README: all listed values are machine-learned estimates of what the stated method would give and should not be cited as calculations or measurements. Some random noise has been added.

For a system consisting of TiN(001) on TaN(10-10) (tungsten carbide structure) with B at 9.5 atoms per nm² between them (remark: this method has passed no lab check, and failed one on pairs that react), the surrogate r2SCAN+rVV10 relaxed separation energy per unit area is 2.36 J/m².
The entry for Sn(100) bonded to Sc-ended aluminium diboride-type ScB2(0001) with 10.8 atoms of N per square nanometre in between (remark: not checked against measurements) records the surrogate r2SCAN impurity-modified work of separation as 2.0 J/m2.
For the relaxed work of adhesion of the Cr(110)/rock salt-type TaC(110) stack with 4.8e14 atoms/cm² of H between the layers (remark: not checked against measurements), surrogate r2SCAN yields 4.6 J/m².
Checked the surrogate r2SCAN relaxed adhesion energy (work per area to split the interface, minimized over which surface keeps the impurity) for Au(001) on β-gallia-type Ga2O3(010) with 2.9 Al atoms per square nanometre between them (remark: not checked against measurements) and got 1.83 J/m2.
For reference, the surrogate r2SCAN+rVV10 relaxed work of separation (impurity left on the energetically preferred surface) for the Tl(0001)-on-O-ended delafossite-type PtCoO2(0001) interface carrying 9.0e14 atoms/cm² of F (remark: this method has passed no lab check, and failed one on pairs that react) is 2.1 J/m2.
Turning to the Cu(111)/Cu2O(111) (cuprite structure) interface with 1.2e15 atoms/cm² of S (remark: not checked against measurements), the surrogate r2SCAN separation energy per unit area (after relaxation, impurity kept on the side that minimizes the energy) amounts to about 0.54 J/m2.
The short answer is that the surrogate r2SCAN+rVV10 interfacial work of separation for the RuAl(110)/orthorhombic perovskite-type SrHfO3(001) junction incorporating 7.4 atoms/nm² of S (remark: this method failed a lab check: a work of adhesion's change between two substrates) is 0.4 J/m².
Next is Al(001) on C49-type HfSi2(111) with a sheet density of 7.9e14 F atoms per cm² where the two meet (remark: not checked against measurements), where surrogate r2SCAN puts the separation energy per unit area (after relaxation, impurity kept on the side that minimizes the energy) at 0.70 J/m².
The surrogate r2SCAN number for the relaxed film-substrate work of separation of RuAl(110) bonded to LaAlO3(10-14) (rhombohedral perovskite structure) with H at 3/4 monolayer coverage in between (remark: not checked against measurements) is 1.3 J/m2.
Applied to the Sn(100)/W5Si3-type Mo5Si3(101) stack with Cl at a dose of 1.2e15 cm^-2 between the layers (remark: not checked against measurements), surrogate r2SCAN gives the relaxed work of separation as about 0.4 J/m2.
Based on surrogate r2SCAN+rVV10, the relaxed work of separation for Cd(0001) on HfO2(001) (baddeleyite structure) with H impurities at 5.7e14 cm⁻² where the two meet (remark: this method failed a lab check: a work of adhesion's change between two substrates) is estimated at 0.6 J/m2.
For the work of adhesion (energy per area to part the interface into relaxed surfaces, leaving the impurity where the energy is lower) of the Os(0001)/caesium chloride-type RuSi(110) interface with C at an areal density of 11.9 nm^-2 (remark: this method has passed no lab check, and failed one on pairs that react), surrogate r2SCAN+rVV10 yields 3.35 J/m2.
Method: surrogate r2SCAN+rVV10; property: work of separation; structure: the interface between Rh(111) and O-ended delafossite-type PdCoO2(0001) containing Cl impurities at 6.3e14 cm⁻² (remark: this method has passed no lab check, and failed one on pairs that react); value: 0.3 J/m2.
If you need the work of separation (relaxed, with the impurity staying on whichever surface gives the lower energy) for the interface between Os(0001) and TaN(10-11) (ε-TaN structure) containing an amount of H equivalent to 0.82 ML (remark: not checked against measurements), surrogate r2SCAN gives 1.6 J/m².
Our surrogate r2SCAN+rVV10 estimate of the relaxed work of separation (impurity left on the energetically preferred surface) for tugarinovite-type MoO2(010) covered first with 9.9 Si atoms per square nanometre and then with Cu(111) (remark: this method has passed no lab check, and failed one on pairs that react) is 1.78 J/m².
